Rough figures, taken from calculations and perturbed at random

## HfO₂ (Pca2₁, orthorhombic), La_Hf–Mg_Hf center
approximate HSE06 results
association energy ((La_Hf-Mg_Hf)³⁻ from La_Hf¹⁻ + Mg_Hf²⁻, positive if bound): -0.22 eV